Estimated by a model fitted to DFT

| formula | system | theory | remark | result |
|---|---|---|---|---|
| polar orthorhombic HfO2 | V_O-Li_i pair | estimated HSE06 | shallow levels aren't counted | ε(+3/+1) − E_V 3.46 eV |
| low quartz (SiO2) | Cr_i-Li_i complex | estimated HSE06 | shallow levels aren't counted | +3/+2 charge-state transition energy above the VBM 1.68 eV |
| monoclinic ZrO2 | N_i defect as a nearest neighbour of one N atom in place of a host O atom | estimated HSE06 | shallow levels aren't counted | ε(+4/+2) referenced to the valence band edge 1.35 eV |